Surrogate-model predictions

| Crystal | Symmetry | System | Method | Remark | Result |
|---|---|---|---|---|---|
| beta-Si3N4 | - | 1NN complex of La occupying one Si site with the Si monovacancy | ML-predicted HSE06 | - | association energy for La_Si(-1) + v_Si(-1) → La_Si–v_Si(-2) 2.01 eV |
| hafnon (HfSiO4) | - | complex of the Y_Hf substitutional defect and substitutional Na on the Si site at nearest-neighbour separation | surrogate HSE06 | - | fixed-charge binding energy for Na_Si(-1) + Y_Hf(-1) → Na_Si–Y_Hf(-2) 0.01 eV |
| α-Al2O3 | - | Hf_Al-Cu_i complex | ML-HSE06 | - | Fermi-level-dependent binding energy at the conduction band's bottom 1.42 eV |
| bixbyite In2O3 | - | substitutional Si on the In site with Ti occupying one In site as its nearest neighbour | estimated HSE06 | - | binding energy (positive if they attract) (Fermi level at the conduction band's bottom) -0.03 eV |
| In0.5Ga0.5As, with In and Ga in alternate (001) planes (the real alloy is mostly random) | - | Nb atom occupying an In site next to a vacancy on the Ga site | ML-estimated HSE06 | shallow levels aren't counted | 0/-1 thermodynamic level (from VBM) 0.41 eV |
| SiC | F-43m | migration of interstitial Au, 3C, charge -1 | ML-r2SCAN | - | migration barrier 1.76 eV |
| wurtzite AlN | P63mc | nearest-neighbour configuration of Ta on the Al sublattice and a single Be atom replacing Al | surrogate HSE06 | shallow levels aren't counted | +1/0 thermodynamic level (from VBM) 4.08 eV |
| monoclinic HfO2 | - | Se_O-Y_Hf complex | surrogate HSE06 | shallow levels aren't counted | CBM-referenced depth of ε(+3/+1) 4.28 eV |
| zinc-blende GaAs | - | As_Ga substitutional defect with a single Sn atom replacing Ga as its nearest neighbour | ML-estimated HSE06 | - | complex binding energy, As_Ga(+2) + Sn_Ga(+1) → As_Ga–Sn_Ga(+3) -0.58 eV |
| h-BN | - | substitutional C on the B site paired with a single Y atom replacing B at nearest-neighbour distance | ML-estimated HSE06 | shallow levels aren't counted | E(+1/0) − E_VBM 3.81 eV |
| rutile SnO2 | - | nearest-neighbour pair of Zn occupying one Sn site and Y substituting for Sn | ML-HSE06 | - | binding energy of the -2 complex 0.25 eV |
| diamond cubic Si | Fd-3m | interstitial Co next to interstitial vanadium (V, which isn't a vacancy) | ML-hybrid DFT (HSE06) | - | binding energy (positive if they attract) (between neutral defects) 0.93 eV |
| zinc-blende InP | - | La_In-Fe_i complex | ML-predicted HSE06 | - | pair binding energy (La_In(0) + Fe_i(+2) → La_In–Fe_i(+2)) 0.21 eV |
| anatase TiO2 | - | interstitial C next to interstitial Fe | ML-predicted HSE06 | - | neutral-state association energy 0.76 eV |
| ZrO2 | - | vacancy-mediated Sr_Zr (V_Zr partner) in the -6 charge state, tetragonal | surrogate HSE06 | - | diffusion barrier 3.22 eV |
| quartz-type GeO2 | - | mobile interstitial B with charge +3 | ML-estimated r2SCAN | - | diffusion barrier 0.88 eV |
| wurtzite GaN | - | Hf at a site normally held by Ga immediately neighbouring one Cd atom in place of a host Ga atom | estimated HSE06 | - | binding energy (positive if they attract) (Cd_Ga(0) + Hf_Ga(+1) → Cd_Ga–Hf_Ga(+1)) 0.17 eV |
| wurtzite ZnO | P63mc | Al on Zn's site next to C on Zn's site | surrogate HSE06 | - | E_B (neutral) 0.27 eV |
| zinc-blende GaP | - | nearest-neighbor pair of Mg in place of one Ga atom and substitutional Li on the Ga sublattice | ML-estimated HSE06 | shallow levels aren't counted | charge transition level (-2/-3) below the conduction band minimum 1.15 eV |
| β-Ga2O3 | - | first-neighbour pair formed by O at an interstitial site and the Se_O substitutional defect | surrogate HSE06 | - | equilibrium binding energy at the conduction band's bottom 0.43 eV |
| cubic ZnS | - | Ga_S-N_S complex | estimated HSE06 | - | neutral complex dissociation energy 1.82 eV |
| rhombohedral LaAlO3 | - | Ga_Al-Mg_Al pair | ML-HSE06 | - | binding energy (positive if they attract) (Ga_Al(0) + Mg_Al(0) → Ga_Al–Mg_Al(0)) 0.12 eV |
| crystalline InGaZnO4, with Ga and Zn ordered in rows | - | Zr at an In site beside an Al_Zn substitution | surrogate HSE06 | - | binding energy for E_F pinned at the conduction band's bottom -0.21 eV |
| hexagonal La2O3 | - | substitutional Ti on the La sublattice next to the La vacancy | surrogate HSE06 | shallow levels aren't counted | CBM-referenced depth of ε(-3/-4) 0.51 eV |
| fluorite CaF2 | - | Mo_i, q = +1 | ML-r2SCAN | - | hopping barrier for long-range diffusion 1.66 eV |
| Sc2O3 | - | interstitially diffusing Re in charge state +1, bixbyite | ML-estimated HSE06 | - | migration barrier 2.24 eV |
| Y3Al5O12 | - | S_O bound to a nearest-neighbour O vacancy with charge +2, garnet | ML-estimated r2SCAN | - | hopping barrier for long-range diffusion 1.72 eV |